{"formula": "barium fluoride (111)–lead (001) interface", "xc": "ML-r2SCAN+rVV10", "interlayer distance at the interface [Å]": 3.0}
{"formula": "BaPb₄Se₅", "sg": "Immm", "xc": "ML-r2SCAN+rVV10 shifted to the HSE06 gap", "direct absorption edge (α = 1 μm⁻¹) [eV]": 1.6}
{"formula": "Al4AgP3Se2S", "sg": "P-4m2", "xc": "ML-r2SCAN", "m* of holes parallel to the (001) plane [m_0]": 0.6}
{"formula": "BaCu₂Al", "sg": "R-3m", "xc": "ML-r2SCAN", "interband imaginary permittivity ε″ at 5 eV": 4.5}